Surrogate-model predictions

{"formula": "BiF3(010) (Pnma) covered by Hf2Te(100) (C2/m)", "xc": "ML-predicted r²SCAN+rVV10", "remark": "this method failed a lab check: work of separation", "work of separation [J/m²]": 1.31}
{"formula": "Ca(100) (Fm-3m) covered by Co(111) (Fm-3m)", "xc": "ML-predicted r²SCAN+rVV10", "work of separation [J/m²]": 2.55}
{"formula": "ThRh3(100) (Pm-3m) covered by Al(110) (Fm-3m)", "xc": "ML-predicted r²SCAN+rVV10", "work of separation [J/m²]": 5.62}
{"formula": "V(110) on OsB2(110) (ruthenium diboride structure)", "xc": "ML-predicted r²SCAN+rVV10", "remark": "this method has passed no lab check, and failed one on pairs that react", "work of separation [J/m²]": 5.41}
{"formula": "ZnP2(001) (P4_32_12) covered by TaO2(100) (P4_2/mnm)", "xc": "ML-predicted r²SCAN+rVV10", "remark": "this method failed a lab check: work of separation", "work of separation [J/m²]": 0.84}
{"formula": "Mo(110) (Im-3m) covered by Ta5Ge3(110) (I4/mcm)", "xc": "ML-predicted r²SCAN+rVV10", "work of separation [J/m²]": 5.23}
{"formula": "Ga(010)–S-terminated Ti2SC(0001) interface", "xc": "ML-predicted r²SCAN+rVV10", "remark": "this method has passed no lab check, and failed one on pairs that react", "work of separation [J/m²]": 1.42}
{"formula": "La(111)–C54-type TiSi2(010) interface", "xc": "ML-predicted r²SCAN+rVV10", "remark": "this method has passed no lab check, and failed one on pairs that react", "work of separation [J/m²]": 2.83}
{"formula": "LaAlO3(110) (Pm-3m) covered by LaNi2(100) (Fd-3m)", "xc": "ML-predicted r²SCAN+rVV10", "remark": "this method failed a lab check: work of separation", "work of separation [J/m²]": 1.48}
{"formula": "Pb(001)–La2O3(0001) interface", "xc": "ML-predicted r²SCAN+rVV10", "remark": "this method failed a lab check: a work of adhesion's change between two substrates", "work of separation [J/m²]": 0.4}
{"formula": "Ta2N(10-10) (P-31m) covered by Ti3Ge(110) (I-4)", "xc": "ML-predicted r²SCAN+rVV10", "work of separation [J/m²]": 4.73}
{"formula": "CaGeN2(001) (I-42d) covered by TiGa3(001) (I4/mmm)", "xc": "ML-predicted r²SCAN+rVV10", "remark": "this method failed a lab check: work of separation", "work of separation [J/m²]": 2.64}
{"formula": "MgTiO3(01-12) (R-3) covered by NbPd3(112) (I4/mmm)", "xc": "ML-predicted r²SCAN+rVV10", "remark": "this method failed a lab check: work of separation", "work of separation [J/m²]": 2.25}
{"formula": "MgH2(100) (P4_2/mnm) covered by Nb3Au(111) (Pm-3n)", "xc": "ML-predicted r²SCAN+rVV10", "remark": "this method failed a lab check: work of separation", "work of separation [J/m²]": 2.06}
{"formula": "Gd2BiO2(103) (I4/mmm) covered by MoB(001) (I4_1/amd)", "xc": "ML-predicted r²SCAN+rVV10", "work of separation [J/m²]": 1.97}
{"formula": "GeO2(101) (P4_2/mnm) covered by TiO2(101) (P4_2/mnm)", "xc": "ML-predicted r²SCAN+rVV10", "work of separation [J/m²]": 3.41}